Task: estimate the ML-r2SCAN+rVV10 result for monolayer SnO on CuZn(110).
Answer: unrelaxed work of separation 0.91 J/m²

Q: What does ML-r2SCAN+rVV10 give for scandium(0001)/1L zirconium trisulfide?
A: The unrelaxed work of separation is 6.32 J/m².

Task: estimate the ML-r2SCAN+rVV10 result for monolayer phosphorene on Cu(100).
Answer: unrelaxed work of separation 1.61 J/m²

Q: What does ML-r2SCAN+rVV10 give for 1T-TaSe2/1L molybdenum diselenide?
A: The unrelaxed work of separation is 0.30 J/m².